Estimated by a model fitted to DFT

With ML-predicted r2SCAN+rVV10, we obtain for P-3m1 Ni2In3(01-11) on Cmcm BaPdS2(010) (remark: this method failed a lab check: work of separation) a work of interfacial separation of 0.92 J m-2. Calculations on MgCu2(111) with an Ag(110) overlayer with ML-predicted r2SCAN+rVV10 yield a work of interfacial separation of 2.41 J m-2. With ML-predicted r2SCAN+rVV10, we obtain for WO3(001) with a HfS3(001) overlayer a work of interfacial separation of 0.2 J m-2. With ML-predicted r2SCAN+rVV10, we obtain for PtS(101) with a LiC(011) overlayer a work of interfacial separation of 1.46 J m-2.